Machine-learning estimates, not calculations

wurtzite ZnO, In_Zn-Li_i complex by ML-estimated HSE06 -> binding energy (positive if they attract) (between neutral defects) -0.49 eV
monoclinic HfO2 (space group P21/c), interstitial F next to interstitial Mn by surrogate HSE06 (remark: shallow levels aren't counted) -> E(-1/-2) − E_VBM 4.61 eV
silicon, first-neighbour pair formed by the F_i defect and the Sc_Si substitutional defect by ML-HSE06 -> binding energy (positive if they attract) (Sc_Si(-1) + F_i(+1) → Sc_Si–F_i(0)) 1.28 eV
bixbyite In2O3 (space group Ia-3), F_O-Ga_O pair by estimated HSE06 -> binding energy at E_F = mid-gap -0.64 eV
cubic Sc2O3 (space group Ia-3), Be_Sc-Zr_Sc pair by ML-HSE06 -> binding energy associated with Be_Sc(+1) + Zr_Sc(+1) → Be_Sc–Zr_Sc(+2) 0.02 eV
Hf0.5Zr0.5O2 in hafnia's polar orthorhombic form, with Hf and Zr in alternate (001) planes, -1 state of interstitially diffusing Ga by ML-estimated r2SCAN -> migration energy 1.09 eV
ZnTe (space group F-43m), Al migration by the interstitial mechanism, zinc-blende, charge +3 by ML-predicted HSE06 -> migration barrier 0.95 eV
rutile TiO2, In_Ti-Na_Ti pair by ML-HSE06 (remark: shallow levels aren't counted) -> transition level above valence band (-1/-2) 0.52 eV
zinc-blende InP, Cu_In-Fe_i complex by surrogate HSE06 -> binding energy of the -1 complex 1.08 eV
bulk 2H-WS2, single Se atom replacing S directly beside the Al-on-W substitution by surrogate HSE06 -> fixed-charge binding energy (q = -1) 0.02 eV
rock-salt MgO, single Te atom replacing O immediately neighbouring the Na_i defect by estimated HSE06 -> energy lowering upon pairing, Te_O(0) + Na_i(+1) → Te_O–Na_i(+1) 0.24 eV
bulk 2H-MoS2, complex of lithium substituting for molybdenum and selenium replacing a sulfur atom by ML-estimated HSE06 (remark: shallow levels aren't counted) -> thermodynamic charge transition level (-1/-2) from the valence band 0.78 eV
4H-SiC, Si atom occupying a C site beside As on the C site by ML-estimated HSE06 (remark: shallow levels aren't counted) -> E(+2/+1) − E_VBM 0.18 eV
LaAlO3 (space group R-3c), interstitial Si atoms in the +4 charge state, rhombohedral by ML-predicted r2SCAN -> migration energy 2.22 eV
2H-WSe2 (space group P63/mmc), complex of Lu replacing a W atom and S in place of one Se atom by ML-estimated HSE06 (remark: shallow levels aren't counted) -> ε(-1/-2) above the valence band maximum 0.79 eV
zinc-blende BAs, first-neighbour pair formed by one N atom in an interstitial position and Lu at a site normally held by B by ML-HSE06 -> binding energy of the +1 complex 0.6 eV